| formula | theory | remark | result |
|---|---|---|---|
| interface of In0.4375Ga0.5625As with AlSb, strained to In0.5Al0.5P (001) | ML-HSE06 + SOC | this method failed a lab check | electron barrier from the first layer into the second 0.40 eV |
| melt-quenched amorphous Ta0.75Ti0.18Hf0.07O2.38 | ML-r²SCAN+rVV10 | a learned potential made the glass | formation energy -3.11 eV/atom |